Machine-learning estimates for materials that may not exist (not first-principles results)

When the SnO monolayer/Rh (111) interface is calculated with ML-r2SCAN+rVV10 with HSE06 band edges (remark: this method failed a lab check), the electron injection barrier is 1.81 eV.
When the F-43m GaAs (110)/P6_3/m PrBr3 (10-10) heterojunction is calculated with ML-r2SCAN+rVV10 with HSE06 band edges (remark: 4f levels left out), the valence band offset ΔE_v (positive if lower in the substrate) is 2.56 eV.
We ran ML-r²SCAN on Sc3RhGaAl2Sb2 (Amm2, no. 38) and found that its B_0 is 95 GPa.
When Cs2AuI (R-3m) is calculated with ML-r2SCAN+rVV10, the hole effective mass is 4.7 mₑ.
When a dilute solid solution of manganese in copper (P6_3/mmc, no. 194) is calculated with ML-r²SCAN, the solution energy referenced to the solute's elemental chemical potential is 0.17 eV.
When K2CrAlO4 (Pbca, no. 61) is calculated with ML-HSE, the estimated bandgap is 4.41 eV.
When the In0.375Ga0.625As0.3125P0.6875–Al0.5625In0.4375As heterointerface, pseudomorphic on GaP(001) is calculated with ML-HSE06 with spin–orbit coupling (remark: this method failed a lab check), the valence band offset ΔE_v (positive if lower in the second layer) is -0.12 eV.
We ran ML-r2SCAN with HSE06 band edges on N incorporated on the O sublattice in orthorhombic silver aluminate (remark: further charges may be stable) and found that its (0/1-) charge transition level above the VBM is 2.05 eV.